Estimates, from a fitted model

Columns: ML-estimated lattice constant c [nm]; ML-estimated mean atomic volume [Å^3]
I4/m Ba5Gd7.98Y0.02Zn4O21 | 0.779 14.71
Mn$_{1.87}$Fe$_{1.13}$O$_4$ (manganese iron oxide) (I4$_1$/amd, tetragonal) | 0.987 10.95
P63/mmc YbNiBi | 0.658 21.8
chromium diselenide (CrSe$_2$) (P4/nmm, tetragonal) | 0.617 19.74
LaV$_{0.99}$Nb$_{0.01}$O$_4$ (lanthanum vanadium niobium oxide) (I4$_1$/a, tetragonal) | 1.151 13.80
LaNiP (lanthanum nickel phosphide) (P6$_3$/mmc, hexagonal) | 0.898 19.22
SrV$_2$Co$_3$H$_2$O$_{10}$ (R$\bar{3}$m, rhombohedral) | 1.286 11.35
Co$_{1.92}$Ni$_{0.08}$SbTe$_2$ (P6$_3$/mmc, hexagonal) | 1.037 20.0
ErS$_2$ (erbium sulfide) (P4/nmm, tetragonal) | 0.757 19.27
BaCuTeI (P4/nmm, tetragonal) | 1.309 32.0
P$_{0.31}$Zr$_{0.69}$O$_2$ (P4$_2$/mnm, tetragonal) | 0.745 11.27
Sr$_3$Tm$_2$Cl$_2$O$_5$ (I4/mmm, tetragonal) | 2.135 17.93
MnC6 (P6/mmm, no. 191) | 0.584 9.08
Ca3EuAlO6 (R-3c, no. 167) | 1.095 12.86
CeRh$_{0.74}$Zn$_{0.08}$Bi$_{1.82}$ intermetallic (P4/nmm, tetragonal) | 1.040 26.4
Na$_3$HoSb$_2$ (sodium holmium antimonide) (P$\bar{3}$m1, trigonal) | 0.896 27.3
La$_3$Ta$_2$In$_6$ intermetallic (I4/mmm, tetragonal) | 0.870 25.4
P4/mmm InBi2BrO4 | 0.885 16.81
I4/mmm Ba8As4H2O | 1.911 30.9
K$_3$Ta$_3$(InO$_6$)$_2$ (P$\bar{6}$2m, hexagonal) | 0.918 14.65
GdNi$_{3.98}$Cu$_{1.02}$ intermetallic (P6/mmm, hexagonal) | 0.4455 13.75
R3m Mg4H6C9Se4O12 | 1.128 14.07
Sr$_2$NdSbO$_6$ (R$\bar{3}$, rhombohedral) | 1.308 14.67
R3c LiNbIn0.0024S0.39O2.61 | 1.318 11.61